Machine-learning estimates, not calculations

Calculations on hexagonal Ta4AlC3(0001) on top of cubic HfIr3(100) with ML-predicted r²SCAN+rVV10 yield a work per unit area to separate the interface into two free surfaces of 6.84 J/m².
With ML-predicted r²SCAN+rVV10, we obtain for the interface between Ni(001) and LaGaO3(100) (remark: this method failed a lab check: a work of adhesion's change between two substrates) a reversible work per unit area to separate the interface into two free surfaces of 1.78 J/m².
With ML-predicted r²SCAN+rVV10, we obtain for rhombohedral LiPb(11-20) on top of tetragonal FeGa3(101) (remark: this method failed a lab check: work of separation) a work per unit area to separate the interface into two free surfaces of 1.5 J/m².
With ML-predicted r²SCAN+rVV10, we obtain for monoclinic ZrTe3(001) on top of orthorhombic YScO3(001) (remark: this method failed a lab check: work of separation) a work per unit area to separate the interface into two free surfaces of 0.55 J/m².